Surrogate-model predictions (not first-principles results):

We ran ML-DFT-r2SCAN on InTl<sub>3</sub>S<sub>3</sub> (P2<sub>1</sub>/m) and found that its hydrostatic bulk modulus is 29 GPa.